Estimated by a model fitted to DFT

Q: What does ML-predicted r²SCAN+rVV10 give for I4/mmm Hf3Te2(001) on P63/mmc Nb2AlC(0001)?
A: The interfacial work of separation is 2.11 J/m^2.

Task: estimate the ML-predicted r²SCAN+rVV10 result for a Zr9S2 (001)/Pd (100) junction.
Answer: interfacial work of separation 5.08 J/m^2

Q: What does ML-predicted r²SCAN+rVV10 give for a Ni3C (10-14)/ZnWO4 (111) junction (remark: this method failed a lab check: work of separation)?
A: The interfacial work of separation is 1.66 J/m^2.

Task: estimate the ML-predicted r²SCAN+rVV10 result for a ThO2 (111)/BaF2 (111) junction.
Answer: interfacial work of separation 0.52 J/m^2

Task: estimate the ML-predicted r²SCAN+rVV10 result for an Ir4Si5 (001)/monoclinic MoTe2 (001) junction.
Answer: interfacial work of separation 1.32 J/m^2

Q: What does ML-predicted r²SCAN+rVV10 give for Pm-3m YAg(111) on P-6m2 MoC(11-20)?
A: The interfacial work of separation is 2.9 J/m^2.

Q: What does ML-predicted r²SCAN+rVV10 give for a Ti2N (110)/BaPd (010) junction?
A: The interfacial work of separation is 1.64 J/m^2.

Q: What does ML-predicted r²SCAN+rVV10 give for a HfSi (210)/TiB2 (0001) junction?
A: The interfacial work of separation is 4.26 J/m^2.

Q: What does ML-predicted r²SCAN+rVV10 give for a Mn2Au (001)/NdSF (001) junction (remark: this method failed a lab check: work of separation)?
A: The interfacial work of separation is 1.58 J/m^2.

Task: estimate the ML-predicted r²SCAN+rVV10 result for a CrSi2 (10-10)/NaI (100) junction.
Answer: interfacial work of separation 0.65 J/m^2

Q: What does ML-predicted r²SCAN+rVV10 give for a Pt5Se4 (001)/Ni3C (10-14) junction?
A: The interfacial work of separation is 2.84 J/m^2.

Task: estimate the ML-predicted r²SCAN+rVV10 result for an InGaP2 (100) [zincblende (110)]/ThOTe (001) junction.
Answer: interfacial work of separation 0.26 J/m^2

Task: estimate the ML-predicted r²SCAN+rVV10 result for a V3B2 (201)/tetragonal BaTiO3 (110) junction (remark: this method failed a lab check: work of separation).
Answer: interfacial work of separation 2.29 J/m^2

Q: What does ML-predicted r²SCAN+rVV10 give for CoO-terminated PtCoO2 (01−11) (delafossite type) covered by CuPd (110) (remark: this method has passed no lab check, and failed one on pairs that react)?
A: The interfacial work of separation is 2.53 J/m^2.

Task: estimate the ML-predicted r²SCAN+rVV10 result for a MnAs (10-10)/trigonal La2O3 (01-11) junction (remark: this method failed a lab check: work of separation).
Answer: interfacial work of separation 0.78 J/m^2

Task: estimate the ML-predicted r²SCAN+rVV10 result for a MgI2 (0001)/Te2O5 (001) junction.
Answer: interfacial work of separation 0.18 J/m^2

Q: What does ML-predicted r²SCAN+rVV10 give for I4/mmm ZrH2(112) on Fm-3m Au(100)?
A: The interfacial work of separation is 2.46 J/m^2.

Q: What does ML-predicted r²SCAN+rVV10 give for a SrGa4 (112)/LaTe (100) junction?
A: The interfacial work of separation is 1.2 J/m^2.

Q: What does ML-predicted r²SCAN+rVV10 give for Pnma PtSi(100) on P63/mmc Ti3Al(10-10)?
A: The interfacial work of separation is 4.01 J/m^2.

Q: What does ML-predicted r²SCAN+rVV10 give for a HfB2 (10-11)/tetragonal PbTiO3 (100) junction (remark: this method failed a lab check: work of separation)?
A: The interfacial work of separation is 2.04 J/m^2.

Q: What does ML-predicted r²SCAN+rVV10 give for a Sb2Te (0001)/B (10-11) junction (remark: this method failed a lab check: work of separation)?
A: The interfacial work of separation is 1.82 J/m^2.

Task: estimate the ML-predicted r²SCAN+rVV10 result for a BaMoO4 (001)/SiGe (110) junction.
Answer: interfacial work of separation 0.9 J/m^2

Q: What does ML-predicted r²SCAN+rVV10 give for a ZrN (100)/Cu2HgSiTe4 (001) junction (remark: this method failed a lab check: work of separation)?
A: The interfacial work of separation is 1.12 J/m^2.

Q: What does ML-predicted r²SCAN+rVV10 give for Fd-3m HfMo2(110) on F-43m AlSb(110) (remark: this method failed a lab check: work of separation)?
A: The interfacial work of separation is 2.8 J/m^2.

Task: estimate the ML-predicted r²SCAN+rVV10 result for Immm K2PtS2(011) on I-42d AgGaS2(101).
Answer: interfacial work of separation 0.64 J/m^2

Task: estimate the ML-predicted r²SCAN+rVV10 result for a Cd (10-10)/SnWO4 (010) junction (remark: this method failed a lab check: work of separation).
Answer: interfacial work of separation 0.5 J/m^2

Task: estimate the ML-predicted r²SCAN+rVV10 result for P63/mmc Mg(0001) on Pm-3m SrHg(111).
Answer: interfacial work of separation 1.28 J/m^2

Task: estimate the ML-predicted r²SCAN+rVV10 result for a Co2FeAl (110)/Y2C3 (110) junction.
Answer: interfacial work of separation 2.51 J/m^2

Q: What does ML-predicted r²SCAN+rVV10 give for a HfB2 (0001)/Pt (110) junction?
A: The interfacial work of separation is 6.5 J/m^2.

Q: What does ML-predicted r²SCAN+rVV10 give for a LaPt2 (111)/FePt (101) junction?
A: The interfacial work of separation is 3.14 J/m^2.

Q: What does ML-predicted r²SCAN+rVV10 give for a Ti6Ge5 (011)/Ni3S2 (21-31) junction?
A: The interfacial work of separation is 2.93 J/m^2.

Task: estimate the ML-predicted r²SCAN+rVV10 result for Im-3m Li(110) on Fm-3m Co2MnGe(110).
Answer: interfacial work of separation 2.16 J/m^2